Output of a DFT surrogate (not calculations)

With ML-r2SCAN+rVV10 with HSE06 band edges, we obtain for a Cu2MgSiS4(010)/SrO(100) junction a VBO (film − the substrate) of 0.3 eV.

Calculations on a Si3Ge(110) [diamond structure (100)]/Si(111) junction, fit 3 with ML-r2SCAN+rVV10 with HSE06 band edges yield a VBO (film − the substrate) of 0.1 eV.

With ML-r2SCAN+rVV10 with HSE06 band edges, we obtain for a ZnF2(101)/La2Zr2O7(110) junction a VBO (film − the substrate) of -1.9 eV.

With ML-r2SCAN+rVV10 with HSE06 band edges, we obtain for Pnma YF3(010) on Fm-3m HfO2(110) a VBO (film − the substrate) of -3.6 eV.

Calculations on a cubic C(111)/MgGeN2(100) junction, fit 3 with ML-r2SCAN+rVV10 with HSE06 band edges yield a VBO (film − the substrate) of 1.1 eV.

With ML-r2SCAN+rVV10 with HSE06 band edges, we obtain for a Rb2HgO2(001)/Ag2SiS3(001) junction a VBO (film − the substrate) of 0.9 eV.

With ML-r2SCAN+rVV10 with HSE06 band edges, we obtain for a NaMgAs(101)/trigonal SiO2(10-11) junction, fit 2 a VBO (film − the substrate) of 4.6 eV.

Calculations on a Bi2O3(010)/HfO2(010) [Pbca] junction with ML-r2SCAN+rVV10 with HSE06 band edges yield a VBO (film − the substrate) of 1.5 eV.

Calculations on a RbLuSe2(0001)/Ag2SeO4(011) junction with ML-r2SCAN+rVV10 with HSE06 band edges yield a VBO (film − the substrate) of 1.6 eV.

With ML-r2SCAN+rVV10 with HSE06 band edges, we obtain for F-43m CuI(110) on C2/c Lu2SiO5(10-1) a VBO (film − the substrate) of 3.0 eV.

With ML-r2SCAN+rVV10 with HSE06 band edges, we obtain for a SrO(100)/SrTa2O6(001) junction a VBO (film − the substrate) of 0.9 eV.

Calculations on a BaCu2S2(101)/hexagonal MoS2(0001) junction with ML-r2SCAN+rVV10 with HSE06 band edges yield a VBO (film − the substrate) of 0.6 eV.

With ML-r2SCAN+rVV10 with HSE06 band edges, we obtain for a Sr4P2O(001)/BaSe(100) junction a VBO (film − the substrate) of 1.1 eV.

With ML-r2SCAN+rVV10 with HSE06 band edges, we obtain for an ilmenite-type CaSnO3(10-14)/cubic C(111) junction a VBO (film − the substrate) of -1.7 eV.

With ML-r2SCAN+rVV10 with HSE06 band edges, we obtain for a BP(110)/Nd2O2Se(01-11) junction (remark: 4f levels left out) a VBO (film − the substrate) of 0.6 eV.

Calculations on Pnma BaSi2O5(100) on P42/nmc ZrO2(100) with ML-r2SCAN+rVV10 with HSE06 band edges yield a VBO (film − the substrate) of -1.2 eV.